Rb2SeCl2Br4 (I4/m) by ML-r²SCAN+rVV10 => electron mass (in the ab plane) 0.5 m_e
LiGdWO4 (I4mm) by ML-r²SCAN+U => electron mass (in the ab plane) 1.7 m_e
tetragonal Se4TeY2 (I4/m, tetragonal) by ML-r²SCAN+rVV10 => electron mass (in the ab plane) 0.4 m_e
Li2PbMgSn2O8 (P43212) by ML-r2SCAN => electron mass (in the ab plane) 0.4 m_e
hexagonal praseodymium nickel oxide Pr2NiO4 (P63/mcm, hexagonal) by ML-r2SCAN => electron mass (in the ab plane) 1.0 m_e
tetragonal rubidium thallium iodide RbTlI4 (I-4, tetragonal) by ML-r²SCAN+rVV10 => electron mass (in the ab plane) 0.8 m_e
Fr2LaF5 (P4/mmm) by ML-r2SCAN => electron mass (in the ab plane) 0.5 m_e
trigonal AgAsMoO6 (P-31c, trigonal) by ML-r2SCAN => electron mass (in the ab plane) 0.6 m_e
rhombohedral cesium barium beryllium fluoride Cs2BaBe2F8 (R-3m, rhombohedral) by ML-r2SCAN => electron mass (in the ab plane) 0.5 m_e
tetragonal Cs4ErO8TbY2 (I-4m2, tetragonal) by ML-r2SCAN => electron mass (in the ab plane) 0.6 m_e
trigonal MoNaS6Sb (P-31c, trigonal) by ML-r2SCAN => electron mass (in the ab plane) 0.8 m_e
trigonal lithium holmium vanadium chloride LiHoVCl6 (P-31c, trigonal) by ML-r²SCAN+U => electron mass (in the ab plane) 6 m_e
trigonal Ba6La2O18PdRu3 (P3m1, trigonal) by ML-r2SCAN => electron mass (in the ab plane) 6 m_e
NaAg3Mo2O8 (P-3m1) by ML-r2SCAN => electron mass (in the ab plane) 0.8 m_e
tetragonal CaCl2EuF2 (P4mm, tetragonal) by ML-r²SCAN+rVV10 => electron mass (in the ab plane) 0.5 m_e
tetragonal GeLi2Se4Zn (I-4, tetragonal) by ML-r2SCAN => electron mass (in the ab plane) 0.6 m_e
tetragonal Br2CaEuF2 (P4mm, tetragonal) by ML-r²SCAN+rVV10 => electron mass (in the ab plane) 0.5 m_e
rhombohedral F4H7N (R3c, rhombohedral) by ML-r²SCAN+rVV10 => electron mass (in the ab plane) 0.6 m_e
rhombohedral CdCr2O11Ti3Zn (R3, rhombohedral) by ML-r²SCAN+U => electron mass (in the ab plane) 4 m_e
rhombohedral strontium scandium rhodium oxide Sr3Sc3RhO8 (R-3m, rhombohedral) by ML-r2SCAN => electron mass (in the ab plane) 1.1 m_e
rhombohedral yttrium silver titanium sulfide Y3Ag3TiS8 (R-3m, rhombohedral) by ML-r2SCAN => electron mass (in the ab plane) 2.4 m_e
tetragonal magnesium zirconium oxide Mg3Zr2O7 (I4/mmm, tetragonal) by ML-r2SCAN => electron mass (in the ab plane) 0.4 m_e
tetragonal potassium rubidium magnesium arsenide K3Rb3Mg5As6 (I4/mmm, tetragonal) by ML-r²SCAN+rVV10 => electron mass (in the ab plane) 0.3 m_e
tetragonal barium calcium copper oxide BaCaCu2O4 (I4/mmm, tetragonal) by ML-r2SCAN => electron mass (in the ab plane) 0.5 m_e
trigonal radium manganese tantalum oxide Ra3MnTa2O9 (P-3m1, trigonal) by ML-r²SCAN+U => electron mass (in the ab plane) 0.9 m_e
BaMg2As2 (I4/mmm) by ML-r²SCAN+rVV10 => electron mass (in the ab plane) 0.3 m_e
Ti3Ag4Bi4 (I-42m) by ML-r2SCAN => electron mass (in the ab plane) 1.1 m_e
tetragonal AlBa3FO4 (I4/mcm, tetragonal) by ML-r2SCAN => electron mass (in the ab plane) 1.3 m_e
rhombohedral sodium silver scandium fluoride NaAg2ScF6 (R3, rhombohedral) by ML-r²SCAN+rVV10 => electron mass (in the ab plane) 0.6 m_e
rhombohedral magnesium orthovanadate (Mg3V2O8) (R-3m, rhombohedral) by ML-r2SCAN => electron mass (in the ab plane) 7 m_e
tetragonal potassium iron chloride KFe4Cl9 (I41/a, tetragonal) by ML-r²SCAN+U+rVV10 => electron mass (in the ab plane) 28 m_e